Approximate values from a learned model for known or invented materials:

formula  symmetry  functional  remark  result
fcc Al(111)/rock-salt SrPo(100) stack  -  ML-r²SCAN+rVV10 with HSE06 band edges  this method failed a lab check  n-type Schottky barrier height 0.88 eV
BaZn₅Ga₇  Imm2, no. 44  ML-r2SCAN meta-GGA  -  ħω_p 6.06 eV
Na/BeTe(110)  -  ML-r2SCAN meta-GGA  -  interfacial energy -2.12 J m-2
Cmcm CaTi2O4(001) on R-3m GaGeTe(0001)  -  ML-r²SCAN+rVV10  this method failed a lab check  W_sep 0.69 J m-2